Properties predicted by machine learning for known or invented materials (not simulated directly).

compound & functional & remark & rigid work of separation [J/m²] \\
\hline
Pb3Sc gate electrode on amorphous HfO2 & ML-r2SCAN & a learned potential made the glass & 1.5 \\
Ni3Ba gate electrode on amorphous HfO2 & ML-r2SCAN & a learned potential made the glass & 1.9 \\
In3Mo gate electrode on amorphous SiO2 & ML-r2SCAN & a learned potential made the glass & 0.0 \\
ZnSi gate electrode on amorphous HfSiO4 & ML-r2SCAN & a learned potential made the glass & 0.8 \\
Mg3Ba gate electrode on amorphous HfO2 & ML-r2SCAN & a learned potential made the glass & 1.9 \\
Zr3Ni on amorphous Al2O3 & ML-r2SCAN & a learned potential made the glass & 3.5 \\
SbTa gate electrode on amorphous Al2O3, with 2 interfacial O atoms per nm² & ML-r2SCAN & a learned potential made the glass & 1.0 \\
crystalline NbRu on amorphous Al2O3 with 4.5 O/nm² between them & ML-r2SCAN & a learned potential made the glass & 2.5 \\
largely disordered Be3Ni gate electrode on amorphous Al2O3 & ML-r2SCAN & a learned potential made the glass & 2.9 \\
Y3Au on amorphous HfSiO4 with 4.5 O/nm² between them & ML-r2SCAN & a learned potential made the glass & 2.9 \\
MgTi gate electrode on amorphous ZrO2 & ML-r2SCAN & a learned potential made the glass & 2.7 \\
crystalline TaTi on amorphous Al2O3 & ML-r2SCAN & a learned potential made the glass & 3.9 \\
Ti3Ag gate electrode on amorphous HfSiO4 & ML-r2SCAN & a learned potential made the glass & 1.9 \\
crystalline W3Zn gate electrode on amorphous ZrO2, with 7 interfacial O atoms per nm² & ML-r2SCAN & a learned potential made the glass & 2.8 \\
crystalline Ga gate electrode on amorphous HfO2 & ML-r2SCAN & a learned potential made the glass & 0.7 \\
CaNb gate electrode on amorphous HfO2 & ML-r2SCAN & a learned potential made the glass & 2.8 \\
crystalline TiN on amorphous HfSiO4 with 7 O/nm² between them & ML-r2SCAN & a learned potential made the glass & 3.2 \\
Nb3Ir on amorphous Al2O3 with 2 O/nm² between them & ML-r2SCAN & a learned potential made the glass & 2.8 \\
crystalline Rh3Ru on amorphous Al2O3 & ML-r2SCAN & a learned potential made the glass & 1.2 \\
Bi3Zr gate electrode on amorphous ZrO2, with 7 interfacial O atoms per nm² & ML-r2SCAN & a learned potential made the glass & 3.5 \\
largely disordered Al3Ir on amorphous Al2O3 & ML-r2SCAN & a learned potential made the glass & 2.3 \\
InZr gate electrode on amorphous HfO2, with 4.5 interfacial O atoms per nm² & ML-r2SCAN & a learned potential made the glass & 3.3 \\
largely disordered AlNi gate electrode on amorphous Al2O3 & ML-r2SCAN & a learned potential made the glass & 2.0 \\
crystalline Mo3Lu gate electrode on amorphous HfO2, with 4.5 interfacial O atoms per nm² & ML-r2SCAN & a learned potential made the glass & 3.6 \\
Sr3Hf gate electrode on amorphous Al2O3, with 4.5 interfacial O atoms per nm² & ML-r2SCAN & a learned potential made the glass & 2.6 \\
crystalline Zr3WC4 gate electrode on amorphous HfO2, with 7 interfacial O atoms per nm² & ML-r2SCAN & a learned potential made the glass & 2.5 \\
crystalline Pt3Ti on amorphous HfSiO4 & ML-r2SCAN & a learned potential made the glass & 1.9 \\
MnV on amorphous HfO2 & ML-r2SCAN & a learned potential made the glass & 3.2 \\
crystalline HfNbN2 on amorphous ZrO2 with 4.5 O/nm² between them & ML-r2SCAN & a learned potential made the glass & 5.3 \\
Pd3Ta gate electrode on amorphous HfO2 & ML-r2SCAN & a learned potential made the glass & 1.6 \\
IrRh gate electrode on amorphous HfSiO4 & ML-r2SCAN & a learned potential made the glass & 0.9 \\
MgGa on amorphous HfO2 & ML-r2SCAN & a learned potential made the glass & 2.0 \\